# Output of a DFT surrogate for real and hypothetical materials (not first-principles results)

Q: What does ML-r²SCAN give for Cs2NaYBr6 (space group R-3m)?
A: The formation energy per atom is -2.10 eV atom⁻¹.

Q: What does ML-r²SCAN give for RaHfO3 (space group Pm-3m, #221)?
A: The effective hole mass is 1.87 m_0.